Machine-learning estimates for real and hypothetical materials (not first-principles results):

When Ba2Ca4Ce3F2 in P1 is calculated with ML-r2SCAN+rVV10, the ΔHf is -1.00 eV/atom.
When ordered Mo3Ga0.5Al0.5 in Pm-3 is calculated with ML-r²SCAN, the G is 129 GPa.
When the (40-1) facet of YBiCoS5 in P21 is calculated with ML-r2SCAN+rVV10, the E_surf is 0.62 J m-2.
We ran ML-r²SCAN on Nb in dilute solid solution in Ga in Fd-3m and found that its dissolution energy from the elemental solute is 0.17 eV.
We ran ML-r2SCAN+U on KMoO(P2O7) in Cm and found that its G is 27.3 GPa.
When InGaSeS2 in Cmc21 is calculated with an ML model of a calculation of effective masses (r2SCAN on HSE06's structure, without spin-orbit coupling), the average effective mass of holes is 1.07 m0.
We ran an ML model of a dielectric-dependent hybrid+SOC on β-AlGaO3/β-AlIn0.25Ga0.75O3 on a (001) β-Al0.25In0.5Ga1.25O3 substrate (remark: this method failed a lab check) and found that its hole barrier from β-AlGaO3 into β-AlIn0.25Ga0.75O3 is 0.07 eV.
When a N_O center in Mg6GeO8 in Fm-3m (optimal growth conditions for forming the defect) is calculated with ML-r2SCAN with HSE06 band edges (remark: further charges may be stable), the formation energy with the Fermi level at midgap is 3.34 eV.
When CuCoTe4 in P2/m is calculated with ML-r2SCAN+rVV10, the ΔHf is -0.11 eV/atom.
We ran ML-r²SCAN on Hf2MnCu3Pd5Pt2 in Cmmm and found that its ΔHf is -0.62 eV/atom.
We ran ML-r²SCAN on iron-cobalt-niobium metallic glass (74 at.% Fe, 16 at.% Co and 10 at.% Nb) (remark: a learned potential made the glass) and found that its ΔE_form is 0.12 eV/atom.
We ran ML-r2SCAN+rVV10 on a CoSn2(100) (I4/mcm)/V2AlC(0001) (P63/mmc) stack (remark: this method failed a lab check) and found that its ideal work of separation is 3.37 J m-2.
We ran ML-r²SCAN on NiAs on Ge(111) and found that its specific interfacial energy is 0.67 J m-2.
We ran ML-r²SCAN on Ca5Si3 on ZnO(0001) and found that its specific interfacial energy is -2.69 J m-2.
We ran ML-r2SCAN+rVV10 on amorphous indium-antimony-tellurium (15 at.% In, 17 at.% Sb and 68 at.% Te) (remark: a learned potential made the glass) and found that its ΔE_form is -0.10 eV/atom.
When Zr5AgOs3Rh in P4mm is calculated with ML-r²SCAN, the Drude plasma frequency is 3.62 eV.
When the ZrSiS–monolayer ZrNCl interface is calculated with ML-r2SCAN+rVV10, the work per unit area to rigidly separate the interface is 0.24 J m-2.
When PtZn12Sn3 in P4/mmm is calculated with ML-r²SCAN, the Drude plasma frequency is 7.16 eV.
When a-Si-B-Ca-O (cation ratio Si:B:Ca = 51:25:24) is calculated with ML-r2SCAN with HSE06's shift (remark: a learned potential made the glass; this method failed a lab check), the predicted Tauc band gap is 6.89 eV.
We ran ML-r2SCAN+rVV10 on amorphous silicon-tellurium-sulfur (12 at.% Si, 41 at.% Te and 47 at.% S) (remark: a learned potential made the glass) and found that its ΔE_form is -0.18 eV/atom.
We ran ML-r2SCAN+rVV10 on the Y(0001)/Ta-terminated tungsten carbide-structured TaN(0001) interface (remark: this method failed a lab check) and found that its ideal work of separation is 3.56 J m-2.
We ran ML-r2SCANh on Pr2MgNiO6 in Pmna (remark: 4f levels left out) and found that its predicted energy band gap is 2.43 eV.
When YTiB4 in P6/mmm is calculated with ML-r²SCAN, the Drude plasma frequency is 5.04 eV.
When NaTmS2(0001) (R-3m) deposited on Ag2BaGeS4(100) (I-42m) is calculated with ML-r2SCAN+rVV10 with HSE06 band edges (remark: 4f levels left out), the hole barrier from NaTmS2 into Ag2BaGeS4 is 0.93 eV.